# Neural-network predictions for known or invented materials (not first-principles results)

According to ML-DFT (r2SCAN), TaTi3N (space group No. 6) has a plasma frequency of 3.02 eV.
At the ML-r2SCAN+rVV10 with HSE06 band edges level, the ZrMo2(111)/Cu2O(111) interface (remark: this method failed a lab check) shows a φ_Bn of 0.70 eV.
At the ML-r2SCAN+rVV10 level, C16H28N2O4 (space group No. 2) shows a predicted bandgap of 4.19 eV.
According to ML-r2SCAN+rVV10, the Nb2CS2/single-layer WSSe (Se side down) junction has a work of separation without relaxation of 0.36 J/m2.
At the ML-DFT (r2SCAN) level, CaPrGaSi3 (space group C2/m) shows a formation energy from the elements of -0.59 eV per atom.
According to ML-r2SCAN+rVV10, non-crystalline In21Te8.5Ga4.8W2.6O63.2 (remark: a learned potential made the glass) has a modulus of elasticity of 82 GPa.
According to ML-r2SCAN with HSE06 band edges, HfNi2Si2 in contact with H-terminated diamond(110) (remark: this method failed a lab check) has a φ_Bn of 4.91 eV.
At the ML-r2SCAN+rVV10 level, a stack of two TaRuS4 monolayers (remark: this method failed a lab check) shows an interlayer separation energy of 0.364 J/m2.